Surrogate-model predictions (not first-principles results):

Calculations on amorphous Si₀.₅₂Mg₀.₂₉Y₀.₁₉O₀.₉₈N₀.₄₂ with ML-HSE06 (remark: a learned potential made the glass) yield an estimated Eg (with band tails) of 4.4 eV.
With ML-r²SCAN, we obtain for intermetallic Zr₂RhAu (space group Amm2) a modulus of elasticity in shear of 43 GPa.